{"formula": "F-43m CdSe(110) on Pnma CaSnO3(100), fit 2", "xc": "ML-r2SCAN+rVV10 with HSE06 band edges", "conduction band offset ΔE_c (positive if lower in CaSnO3) [eV]": -0.72}
{"formula": "GaF3 (0001)/GaAs (100) heterojunction, coincidence cell 4", "xc": "ML-r2SCAN+rVV10 with HSE06 band edges", "conduction band offset ΔE_c (positive if lower in GaAs) [eV]": 0.60}
{"formula": "P-3m1 MgCl2(0001) on F-43m ScAuSn(100)", "xc": "ML-r2SCAN+rVV10 with HSE06 band edges", "conduction band offset ΔE_c (positive if lower in ScAuSn) [eV]": 1.28}
{"formula": "Pcca BiGaO3(001) on Fm-3m MgS(100)", "xc": "ML-r2SCAN+rVV10 with HSE06 band edges", "conduction band offset ΔE_c (positive if lower in MgS) [eV]": -1.88}
{"formula": "PrSF (001)/K2PdCl6 (111) heterojunction", "xc": "ML-r2SCAN+rVV10 with HSE06 band edges", "remark": "4f levels left out", "conduction band offset ΔE_c (positive if lower in K2PdCl6) [eV]": 0.66}
{"formula": "ZnTe (100)/BaSnO3 (100) heterojunction", "xc": "ML-r2SCAN+rVV10 with HSE06 band edges", "conduction band offset ΔE_c (positive if lower in BaSnO3) [eV]": 1.69}
{"formula": "RbHoSe2 (10-14)/CuInS2 (103) heterojunction", "xc": "ML-r2SCAN+rVV10 with HSE06 band edges", "remark": "4f levels left out", "conduction band offset ΔE_c (positive if lower in CuInS2) [eV]": 1.16}
{"formula": "PtF4 (010)/Na2Se (111) heterojunction", "xc": "ML-r2SCAN+rVV10 with HSE06 band edges", "conduction band offset ΔE_c (positive if lower in Na2Se) [eV]": -1.19}
{"formula": "P-1 CaGe2O5(010) on R-3m SrCN2(11-20), fit 2", "xc": "ML-r2SCAN+rVV10 with HSE06 band edges", "conduction band offset ΔE_c (positive if lower in SrCN2) [eV]": -1.69}
{"formula": "Amm2 BaTiO3(010) on I-4 Cu2ZnSnS4(100)", "xc": "ML-r2SCAN+rVV10 with HSE06 band edges", "conduction band offset ΔE_c (positive if lower in Cu2ZnSnS4) [eV]": 0.09}
{"formula": "trigonal SiO2 (10-10)/Ba2ZnAs2 (010) heterojunction", "xc": "ML-r2SCAN+rVV10 with HSE06 band edges", "conduction band offset ΔE_c (positive if lower in Ba2ZnAs2) [eV]": 2.14}
{"formula": "PbS (100)/Al2TiO5 (010) heterojunction", "xc": "ML-r2SCAN+rVV10 with HSE06 band edges", "conduction band offset ΔE_c (positive if lower in Al2TiO5) [eV]": -0.44}